ML-r2SCAN and r2SCAN+rVV10 gives Ca4Fe7SnO12 in Pmn21, orthorhombic a static εr of 17.
ML-r2SCAN and HSE06 predicts that Li3PO4 in Pmn21, orthorhombic has a static εr of 5.3.
ML-DFT-r2SCAN predicts that ordered K1.5Na1.5LiP2O7 in P4, tetragonal has a static εr of 7.
ML-DFT-HSE06 gives Y2O2Te in I4/mmm, tetragonal a static εr of 23.
ML-r2SCAN+U and HSE06 gives Ba2CoWO6 in P21/c a static εr of 22.
ML-r2SCAN+U and HSE06 predicts that Ba2GdPaO6 in C2/m, monoclinic has a static εr of 25.
ML-DFT-r2SCAN gives Ca7Mg9Ti12B4O46 in P21, monoclinic a static εr of 19.
ML-r2SCAN and r2SCAN+rVV10 gives AgIn3P2Te2 in P-4m2, tetragonal a static εr of 13.
ML-r2SCAN and PBEsol+U gives LiGdP2S6 in P-1 a static εr of 12.
ML-r2SCAN and r2SCAN+rVV10 predicts that BaAu2GeTeS3 in P1 has a static εr of 13.
ML-r2SCAN+U and HSE06 predicts that Gd3MoO7 in Cm, monoclinic has a static εr of 28.
ML-r2SCAN+rVV10 gives CsSn2I5 in Cmmm a static εr of 65.
ML-r2SCAN+U predicts that Cu2SrTiO4 in P2/m, monoclinic has a static εr of 31.
ML-DFT-r2SCAN gives TlCrPa2O8 in Cmmm a static εr of 23.
ML-DFT-r2SCAN gives Na3IrH6 in P63/m, hexagonal a static εr of 7.
ML-r2SCAN and r2SCAN+rVV10 predicts that Mg3As3P5 in P42/nmc, tetragonal has a static εr of 10.